Machine-learning estimates, not calculations

At the ML-r2SCAN+rVV10 level, C2/m Ca3V2O8(11-2) on an I-42m Cu2ZnGeSe4(103) substrate shows an ideal work of separation of 0.7 J/m^2.

According to ML-r2SCAN+rVV10, I4/mmm KAgO(110) on P63/mmc InSe(0001) has an ideal work of separation of 0.3 J/m^2.

According to ML-r2SCAN+rVV10, I41/amd Sn(100) on Pmc21 ScAlN2(100) [wurtzite (11-20)] (remark: this method failed a lab check: work of separation) has an ideal work of separation of 1.2 J/m^2.

At the ML-r2SCAN+rVV10 level, Im-3m Na(110) on a P3_121 GeO2(10-11) substrate (remark: this method failed a lab check: work of separation) shows an ideal work of separation of 2.3 J/m^2.

According to ML-r2SCAN+rVV10, P-3m1 SiTe2(0001) on Fm-3m KBr(100) (remark: this method failed a lab check: work of separation) has an ideal work of separation of 0.2 J/m^2.

At the ML-r2SCAN+rVV10 level, Pm-3n Nb3Ge(100) on a P2_13 PdGa(100) substrate shows an ideal work of separation of 3.7 J/m^2.

According to ML-r2SCAN+rVV10, Fm-3m Cu(111) on an I4/mcm Hf2Ge(211) substrate has an ideal work of separation of 3.3 J/m^2.

At the ML-r2SCAN+rVV10 level, I4/m Hf5Te4(110) on Pm-3m TiRe(100) shows an ideal work of separation of 2.7 J/m^2.